Provenance: each value below was estimated by a machine-learned model emulating the named method, and none was calculated or measured. Some random noise has been added.

In ML-predicted r2SCAN, the interface segregation energy (lowest-energy interface site minus semiconductor bulk site) associated with one Cu atom in an interstitial position at the interface between Pt3Si (cementite type) and Ge(111) (remark: an idealized interface) is about -2.2 eV.
For reference, the ML-predicted r2SCAN+rVV10 interfacial work of separation (both surfaces relaxed, impurity retained by the one that binds it more strongly) for Na(110) in contact with N-ended ε-TaN-structured TaN(11-21) across an interface containing F at a coverage of 1.88 ML (remark: this method has passed no lab check, and failed one on pairs that react) is 1.3 J/m^2.
According to ML-predicted r2SCAN, the segregation energy (dopant energy at the best interface site minus that inside the semiconductor) for an extra Mn atom between lattice sites at the interface of SiGe(001) with an overlayer of ScPt (relaxed from COD 1523662) (remark: an idealized interface) equals -2.1 eV.
The best-site segregation energy (interface minus semiconductor interior) obtained with ML-predicted r2SCAN for VRh3 (relaxed from COD 1523066) on Ge(001) with one N atom in place of a host Ge atom at the interface (remark: an idealized interface) is about -1.8 eV.
What does ML-predicted HSE06 give for the trap binding energy (last interstitial only, all species neutral, positive if trapped) of an interstitial Hf atom trapped by the Al2V complex in diamond-cubic Ge (Fd-3m)? 2.2 eV.
Density functional theory with ML-predicted HSE06 puts the pair binding energy (positive = bound) for neutral pair from neutral constituents for Bi on In's site next to interstitial Ta in bixbyite In2O3 (Ia-3) at 1.7 eV.
The E_b for neutral defects (isolated defects minus complex) that ML-predicted HSE06 assigns to the complex formed by Ti-site Cu and O-site P in anatase TiO2 (I4_1/amd, no. 141) is 3.5 eV.
As for a native W interstitial complexed with Au at an interstitial site (Wᵢ–Auᵢ) in 2H-WSe₂, the E_bind (> 0 is attractive) for neutral defects with ML-predicted HSE06 comes out at about 0.9 eV.
The entry for a complex of a vacant P site and the C interstitial in zinc-blende GaP (F-43m) records the ML-predicted HSE06 binding energy of the complex (positive if bound) for neutral pair from neutral constituents as 4.8 eV.
